| Formula | Symmetry | Case | Method | Remark | Result |
|---|---|---|---|---|---|
| HfSnO₃ | #62 | V_O | ML-HSE06 | further charges may be stable | (0/1+) donor level above the valence band 1.6 eV |
| a-(Al₂O₃)₀.₅₅(SiO₂)₀.₂₉₅(BaO)₀.₁₅₅ | - | - | ML-r2SCAN+rVV10 | a learned potential made the glass | elastic modulus 105 GPa |
| Nb₄GeC₃ | #194 | - | ML-r²SCAN | - | αV/3 at room temperature 7 10⁻⁶/K |
| amorphous Zr36Ba26La22Si16 oxide | - | - | ML-r²SCAN | a learned potential made the glass | static relative permittivity 17 |
| YAlO₃ (0001) | #152 | from the bulk band edges | ML-HSE06 | - | valence band maximum below the vacuum level 6.9 eV |
| YBeVO₄ (100) | #11 | from the bulk band edges | ML-HSE06 | - | valence band maximum below the vacuum level 4.7 eV |
| Fe₂AlIrO₆ | #58 | V_Ir⁰, Ir-rich growth conditions | ML-r2SCAN+rVV10 | - | formation energy E_f 1.5 eV |
| AlN (000-1)/LaSn₃ interface | - | - | ML-r²SCAN | - | interfacial energy per unit area (γ_int) 1.4 J/m² |